Within ML-HSE06 + SOC, the junction between Si$_{1-x}$Ge$_{x}$ (x = 0.9375) and Si$_{1-x}$Ge$_{x}$ (x = 0.34375) on a (110) Si substrate (remark: this method failed a lab check) is found to have a VBM of Si$_{0.0625}$Ge$_{0.9375}$ relative to Si$_{0.65625}$Ge$_{0.34375}$ of 0.6 eV.

orthorhombic scandium thiophosphate (Cmc2$_{1}$) was studied in ML-r2SCAN meta-GGA, where its predicted band gap equals 1.9 eV.